Output of a DFT surrogate:

Within ML-DFT (PBEsol), PdPt4Zn3 [C2/m] is found to have a modulus of elasticity in tension of 185 GPa.